# Learned estimates of DFT results (not first-principles results)

| Crystal | Space group | System | Functional | Remark | Result |
|---|---|---|---|---|---|
| SrCaO<sub>3</sub> | P2<sub>1</sub>/c | Sr vacancy hopping, ion charge: 2, path: the easiest | ML-r2SCAN on a learned potential's paths | - | migration energy barrier 1.64 eV |
| a-La<sub>0.65</sub>W<sub>0.16</sub>P<sub>0.1</sub>Hf<sub>0.09</sub>O<sub>1.89</sub> | - | - | ML-r2SCAN+rVV10 | a learned potential made the glass | gravimetric density 6.34 g/cc |
| Dy<sub>2</sub>Rh<sub>3</sub>Ge<sub>5</sub> | Ibam | - | ML-r²SCAN | - | formation enthalpy -0.85 eV/atom |
| a-Ag<sub>0.45</sub>Ga<sub>0.1</sub>Sb<sub>0.18</sub>Se<sub>0.27</sub> | - | - | ML-r2SCAN+rVV10 | a learned potential made the glass | ΔE<sub>f</sub> -0.05 eV/atom |
| monoclinic Al<sub>2</sub>O<sub>3</sub>(100)/BiSe<sub>2</sub>(100) stack | - | - | ML-r2SCAN+rVV10 with HSE06 band edges | - | valence band offset of Al<sub>2</sub>O<sub>3</sub> with respect to BiSe<sub>2</sub> -2.45 eV |
| Fm-3m Ca(111) on Cmcm TaB(010), fit 3 | - | - | ML-r2SCAN+rVV10 | this method failed a lab check | W<sub>sep</sub> 2.47 J/m2 |
| Cs<sub>2</sub>HfAl<sub>2</sub>Cu<sub>2</sub>Se<sub>7</sub> | P2<sub>1</sub>/c | - | ML-r²SCAN | - | m<sub>h</sub> 1.89 m0 |
| amorphous Zr93Ta7 oxide | - | - | ML-r2SCAN+rVV10 | a learned potential made the glass | modulus of elasticity in tension 138 GPa |
| Cd<sub>2</sub>SbTe | P-6m2 | - | ML-r2SCAN+rVV10 | - | shear modulus 14.2 GPa |
| PdNi2W | I-4m2 | - | ML-r²SCAN | - | estimated bandgap energy 0.00 eV |
| CrFe<sub>3</sub>Co<sub>4</sub> | R-3m | - | ML-r²SCAN | without LO-TO splitting | highest optical phonon frequency at Γ 311 cm^-1 |
| SrIn<sub>3</sub>Bi<sub>3</sub> | P2<sub>1</sub>/m | - | ML-r2SCAN+rVV10 | - | compression modulus 35.5 GPa |